Estimated by a model fitted to DFT

We ran surrogate r2SCAN+rVV10 on R-3m PdCoO2(0001) on Pm-3m SrMg(100) and found that its W_sep is 4.35 J m-2.

When cubic beryllium sulfide (110) covered by tetragonal lutetium phosphate (110) is calculated with surrogate r2SCAN+rVV10, the W_sep is 1.31 J m-2.

We ran surrogate r2SCAN+rVV10 on cubic cesium hydride (100) covered by cubic KHgF3(100) and found that its W_sep is 1.93 J m-2.

We ran surrogate r2SCAN+rVV10 on Pm-3m ScAl3(100) on Fd-3m Si(100) (remark: this method failed a lab check: work of separation) and found that its W_sep is 2.15 J m-2.

When cubic nickel disilicide (110) covered by tetragonal dititanium nitride (210) is calculated with surrogate r2SCAN+rVV10, the W_sep is 3.28 J m-2.

When tetragonal dicobalt boride (211) covered by cubic gold(100) is calculated with surrogate r2SCAN+rVV10, the W_sep is 3.25 J m-2.

We ran surrogate r2SCAN+rVV10 on Cmcm VB(010) on Fm-3m CoSi2(110) and found that its W_sep is 4.56 J m-2.

When P63/mmc Be(10-10) on P21/m Nb2Se3(10-1) is calculated with surrogate r2SCAN+rVV10, the W_sep is 0.82 J m-2.

When cubic calcium fluoride (110) covered by tetragonal CdZnTe2(100) [zincblende (110)] is calculated with surrogate r2SCAN+rVV10, the W_sep is 0.26 J m-2.

We ran surrogate r2SCAN+rVV10 on Li(110) on TaB(101) (CrB structure) (remark: this method has passed no lab check, and failed one on pairs that react) and found that its W_sep is 2.26 J m-2.

When rhombohedral NaRhO2(10-14) covered by cubic niobium nitride (100) is calculated with surrogate r2SCAN+rVV10 (remark: this method failed a lab check: work of separation), the W_sep is 2.65 J m-2.

When P63/mmc Pt2Si3(0001) on R-3m Bi2Te3(0001) is calculated with surrogate r2SCAN+rVV10 (remark: this method failed a lab check: work of separation), the W_sep is 0.99 J m-2.

When rhombohedral LaCuO3(11-20) covered by monoclinic zirconium tritelluride (10-1) is calculated with surrogate r2SCAN+rVV10, the W_sep is 1.47 J m-2.

We ran surrogate r2SCAN+rVV10 on cubic vanadium(100) covered by hexagonal Pd2Ge(10-10) and found that its W_sep is 4.09 J m-2.

When cubic lithium antimonide (110) covered by tetragonal calcium chromate (100) is calculated with surrogate r2SCAN+rVV10, the W_sep is 1.45 J m-2.

When trigonal actinium oxide (0001) covered by orthorhombic sodium tetrafluoroaluminate (010) is calculated with surrogate r2SCAN+rVV10, the W_sep is 0.78 J m-2.